Estimates for ideal, clean interfaces

Cmcm Zr3AlN(021) on Fm-3m HoTe(100)
functional: ML-estimated r2SCAN+rVV10
work of separation: 1.84 J/m²

Sr2NI(11-20) on a Ca2Si(001) substrate
functional: ML-estimated r2SCAN+rVV10
work of separation: 0.82 J/m²

CaMg2Sb2(0001) on a PbI2(0001) substrate
functional: ML-estimated r2SCAN+rVV10
work of separation: 0.31 J/m²

Ti2O3(01-12) on a K3AuO(100) substrate
functional: ML-estimated r2SCAN+rVV10
remark: this method failed a lab check: work of separation
work of separation: 0.69 J/m²

LaCuO3(11-20) on a PtIn2(110) substrate
functional: ML-estimated r2SCAN+rVV10
work of separation: 2.01 J/m²

TaSe3(001) on a t-ZrO2(101) substrate
functional: ML-estimated r2SCAN+rVV10
remark: this method failed a lab check: work of separation
work of separation: 0.33 J/m²

P4/mmm K2PdCl4(201) on C2/m Ca3V2O8(100)
functional: ML-estimated r2SCAN+rVV10
work of separation: 0.48 J/m²

Sr2B2O5(001) on a TlBr(110) substrate
functional: ML-estimated r2SCAN+rVV10
work of separation: 0.82 J/m²

ZnSnF6(01-12) on a K2Te(111) substrate
functional: ML-estimated r2SCAN+rVV10
work of separation: 0.36 J/m²

Ba(110)/Ti-terminated Ti2SnC(0001)
functional: ML-estimated r2SCAN+rVV10
remark: this method has passed no lab check, and failed one on pairs that react
work of separation: 1.75 J/m²

ZrTe3(001) on a BaHBr(001) substrate
functional: ML-estimated r2SCAN+rVV10
remark: this method failed a lab check: work of separation
work of separation: 0.23 J/m²

Fm-3m HfN(100) on P-3m1 MgO2H2(0001)
functional: ML-estimated r2SCAN+rVV10
remark: this method failed a lab check: work of separation
work of separation: 0.74 J/m²